Within ML-r2SCAN+U, Fe₂MoO₆ (Pbcn) (T = 300 K) is found to have a κ_L of 4.4 W/m-K.
Within ML-r2SCAN+rVV10, InGa₃S₄ (P4/nbm) (T = 300 K) is found to have a κ_L of 5.2 W/m-K.
Within ML-r2SCAN+rVV10, Sr₂MgTe₃ (P-3m1) (T = 300 K) is found to have a κ_L of 2.22 W/m-K.
Within ML-r2SCAN+U, Sr₂FeSbO₆ (C2/m) (T = 300 K) is found to have a κ_L of 2.95 W/m-K.